Predictions of a model fitted to DFT for known or invented materials:

AgAuS2 (P21/c), Au_i migration, ion charge: 2, path: the easiest by ML-HSE06 on a learned potential's paths -> migration energy barrier 0.48 eV